# Predictions of a model fitted to DFT for materials that may not exist (not first-principles results)

[ML-r2SCAN] CaZnPd2 in Cmcm, no. 63: product of resistivity and electron mean free path along the most favourable axis = 12.5 ×10⁻¹⁶ Ω m²
[ML-r2SCAN] Mn2NiZn in P4mm, no. 99: product of resistivity and electron mean free path along the most favourable axis = 11.8 ×10⁻¹⁶ Ω m²
[ML-r2SCAN+rVV10] La2Rh2Ga in R-3m, no. 166: product of resistivity and electron mean free path along the most favourable axis = 14.2 ×10⁻¹⁶ Ω m²
[ML-r2SCAN] Mg8GaGe2 in Immm, no. 71: product of resistivity and electron mean free path along the most favourable axis = 16.2 ×10⁻¹⁶ Ω m²
[ML-r2SCAN] ScTaY6 in P4/mmm, no. 123: product of resistivity and electron mean free path along the most favourable axis = 22.1 ×10⁻¹⁶ Ω m²
[ML-r2SCAN] Si2Zn3Ga3 in Pmmm, no. 47: product of resistivity and electron mean free path along the most favourable axis = 7.9 ×10⁻¹⁶ Ω m²
[ML-r2SCAN] Ni6PdAg in R-3m, no. 166: product of resistivity and electron mean free path along the most favourable axis = 6.88 ×10⁻¹⁶ Ω m²
[ML-r2SCAN] CoRuRh6 in Immm, no. 71: product of resistivity and electron mean free path along the most favourable axis = 7.0 ×10⁻¹⁶ Ω m²